These calculated values have been blurred a little, so none is exact.

In approximate hybrid DFT (HSE06), the E_seg (relative to bulk GaAs) associated with interfacial Li_i in GaAs/Ge(110) (sheet concentration of 1.46×10¹⁴ atoms/cm²) is about -0.1 eV.
Going by approximate hybrid DFT (HSE06), the energy change on moving the impurity from bulk silicon to the interface for Tl substituting for Ge or Si at the Si₀.₅Ge₀.₅/Si(110) heterointerface (sheet concentration of 1.19×10¹⁴ atoms/cm²) (remark: the alloy is an ordered stand-in) should be -0.26 eV.
The entry for S in place of Ge or Si at the interface of Si0.5Ge0.5 on Ge(001) (0.78×10¹⁴ per cm²) (remark: the alloy is an ordered stand-in) records the approximate DFT (r2SCAN) E_seg (relative to bulk Si₀.₅Ge₀.₅) as about 0.07 eV.
The table lists the approximate hybrid DFT (HSE06) energy change on moving the impurity from bulk germanium to the interface for P_Ge at the GaAs/Ge(110) heterointerface (sheet concentration of 1.46×10¹⁴ atoms/cm²) as -0.1 eV.
Approximate DFT (r2SCAN) predicts the E_seg (relative to bulk In₀.₅Ga₀.₅P) for Si in place of Al, Ga or In at the interface of In0.5Al0.5P on In0.5Ga0.5P(001) (0.78×10¹⁴ per cm²) to be about 0.1 eV.
The approximate hybrid DFT (HSE06) energy change on moving the impurity from bulk silicon to the interface for Te substituting for Ge or Si at the Si₀.₅Ge₀.₅/Si(110) heterointerface (sheet concentration of 1.19×10¹⁴ atoms/cm²) (remark: the alloy is an ordered stand-in) is about -0.03 eV.
Entry for interfacial Li_i in Si₀.₅Ge₀.₅/Si(111) (sheet concentration of 1.95×10¹⁴ atoms/cm²) (remark: the alloy is an ordered stand-in): approximate DFT (r2SCAN) energy change on moving the impurity from bulk silicon to the interface = -0.01 eV.
The approximate hybrid DFT (HSE06) functional places the energy change on moving the impurity from bulk silicon to the interface for F as an interstitial at the interface of Si0.5Ge0.5 on Si(111) (1.95×10¹⁴ per cm²) (remark: the alloy is an ordered stand-in) at 0.0 eV.
System: Si in place of Ge at the interface of GaAs on Ge(110) (1.46×10¹⁴ per cm²); functional: approximate hybrid DFT (HSE06); energy change on moving the impurity from bulk germanium to the interface: 0.0 eV.
In this work, the energy change on moving the impurity from bulk silicon to the interface for B substituting for Ge or Si at the Si₀.₇₅Ge₀.₂₅/Si(001) heterointerface (sheet concentration of 1.69×10¹⁴ atoms/cm²) (remark: the alloy is an ordered stand-in) at the approximate hybrid DFT (HSE06) level is -0.14 eV.
For Mg in place of Al, Ga or In at the interface of In0.5Al0.5P on In0.5Ga0.5P(001) (0.78×10¹⁴ per cm²), approximate DFT (r2SCAN) gives the E_seg (relative to bulk In₀.₅Al₀.₅P) as -0.1 eV.
